Estimates, from a fitted model

For each compound: ML-estimated index of refraction; ML-estimated static permittivity; ML-estimated band gap [eV]
Y3Ga5Se12 (Ia-3d) 2.7 12.8 1.90
Na2CF3 1.3 5.3 6.13
NaGaS2 2.1 9.0 3.55
SrHfSe3 3.1 33.7 1.51
Rb2KNdF6 1.4 7.0 9.19
NH4HgBr3 1.9 8.6 3.11
Ca3MgGe2O8 (P21/c) 1.7 10.0 5.43
Tl3Se4F (Pnma) 3.4 32.1 1.34
Mg0.245Ca0.105Sr0.33Ba0.32F2 1.5 9.7 9.82
LiRbGe4NiO10 1.7 7.7 3.95
K2Ca2Se3O12 1.6 7.3 4.80
Cs2PbF6 1.5 6.6 5.32
Na2Ni2Se3O12 1.7 7.1 3.67
Na2CaGeO4 1.6 8.7 4.75
K2Dy2Pt3O10 2.3 12.7 1.75
K2TiSiN2O8 1.7 9.5 3.34